Neural-network predictions for real and hypothetical materials (not simulated directly).

With ML-r2SCAN, we obtain for monoclinic La7BiS12 (lanthanum bismuth sulfide) (space group No. 10) a r2SCAN gap without the coupling of 2.16 eV.
With ML-r2SCAN, we obtain for tetragonal ThSc2TlAuSe6 (space group No. 81) a r2SCAN gap without the coupling of 1.19 eV.